Estimates from a network trained on simulations for real and hypothetical materials

1. I-42d CuAlTe2(001) on Pnnm FeAs2(010): ML-r²SCAN+rVV10 with HSE06 band edges valence band offset (CuAlTe2 relative to FeAs2) 0.37 eV
2. film of Na2HgO2(001) (I4/mmm) on LaOCl(001) (P4/nmm): ML-r²SCAN+rVV10 with HSE06 band edges valence band offset (Na2HgO2 relative to LaOCl) 3.31 eV
3. film of AlAs(110) (F-43m) on GaSe(0001) (P-6m2): ML-r²SCAN+rVV10 with HSE06 band edges valence band offset (AlAs relative to GaSe) -0.22 eV
4. film of LiBr(100) (Fm-3m) on Ar(100) (Fm-3m): ML-r²SCAN+rVV10 with HSE06 band edges valence band offset (LiBr relative to Ar) 3.97 eV
5. film of SrIn2O4(001) (Pnma) on Ga2AsP(100) (P-4m2) [zincblende (110)]: ML-r²SCAN+rVV10 with HSE06 band edges valence band offset (SrIn2O4 relative to Ga2AsP) -2.68 eV
6. film of In4Sn3O12(001) (P-1) on YVO4(100) (I41/amd): ML-r²SCAN+rVV10 with HSE06 band edges valence band offset (In4Sn3O12 relative to YVO4) 0.22 eV
7. film of KAs(001) (P212121) on Cu2ZnSnS4(100) (I-4): ML-r²SCAN+rVV10 with HSE06 band edges valence band offset (KAs relative to Cu2ZnSnS4) 0.72 eV
8. film of InGaN2(100) (Pmc21) [wurtzite (11-20)] on Si(111) (Fd-3m): ML-r²SCAN+rVV10 with HSE06 band edges valence band offset (InGaN2 relative to Si) -1.06 eV
9. film of HfO2(110) (Pca21) on NiTiO3(0001) (R-3): ML-r²SCAN+rVV10 with HSE06 band edges valence band offset (HfO2 relative to NiTiO3) -0.25 eV
10. film of Si3N4(10-10) (P63/m) on Te2SO7(010) (Pmn21): ML-r²SCAN+rVV10 with HSE06 band edges valence band offset (Si3N4 relative to Te2SO7) 2.26 eV
11. film of K3AuO(110) (Pm-3m) on HfO2(100) (P42/nmc): ML-r²SCAN+rVV10 with HSE06 band edges valence band offset (K3AuO relative to HfO2) 1.57 eV
12. Pnma Sb2Se3(101) on I-42d AgInTe2(001): ML-r²SCAN+rVV10 with HSE06 band edges valence band offset (Sb2Se3 relative to AgInTe2) -0.56 eV
13. film of CuAlO2(10-10) (P63/mmc) on BaTiSi3O9(0001) (P-6c2): ML-r²SCAN+rVV10 with HSE06 band edges valence band offset (CuAlO2 relative to BaTiSi3O9) 1.98 eV
14. film of Zn3Mo2O9(001) (P21/m) on AgCoO2(10-10) (P63/mmc): ML-r²SCAN+rVV10 with HSE06 band edges valence band offset (Zn3Mo2O9 relative to AgCoO2) -0.82 eV
15. F-43m AlP(110) on Fm-3m CaF2(111): ML-r²SCAN+rVV10 with HSE06 band edges valence band offset (AlP relative to CaF2) 5.46 eV
16. film of SiO2(001) (P41212) on TeO2(110) (P41212): ML-r²SCAN+rVV10 with HSE06 band edges valence band offset (SiO2 relative to TeO2) -2.02 eV
17. film of CdCN2(01-12) (R-3m) on Rb2CaH4(001) (I4/mmm): ML-r²SCAN+rVV10 with HSE06 band edges valence band offset (CdCN2 relative to Rb2CaH4) 0.53 eV
18. film of GdVO4(100) (I41/amd) on KErTe2(10-11) (R-3m), coincidence cell 2: ML-r²SCAN+rVV10 with HSE06 band edges (remark: 4f levels left out) valence band offset (GdVO4 relative to KErTe2) -3.83 eV
19. P63mc CdSe(0001)A on Immm Na2PtO2(001): ML-r²SCAN+rVV10 with HSE06 band edges valence band offset (CdSe relative to Na2PtO2) -0.53 eV
20. film of LaOS(110) (Cmce) on TiO2(110) (P42/mnm): ML-r²SCAN+rVV10 with HSE06 band edges valence band offset (LaOS relative to TiO2) 2.90 eV
21. film of PtS(112) (P42/mmc) on SnSb2Te4(0001) (R-3m): ML-r²SCAN+rVV10 with HSE06 band edges valence band offset (PtS relative to SnSb2Te4) -0.37 eV
22. film of CsAu(110) (Pm-3m) on SrY2O4(001) (Pnma): ML-r²SCAN+rVV10 with HSE06 band edges valence band offset (CsAu relative to SrY2O4) 2.07 eV
23. P-4m2 AlGaAs2(112) [zincblende (110)] on F-43m AlSb(110): ML-r²SCAN+rVV10 with HSE06 band edges valence band offset (AlGaAs2 relative to AlSb) -0.25 eV
24. film of SrBiO3(10-1) (P21/c) on Cu2O(111) (Pn-3m): ML-r²SCAN+rVV10 with HSE06 band edges valence band offset (SrBiO3 relative to Cu2O) -0.02 eV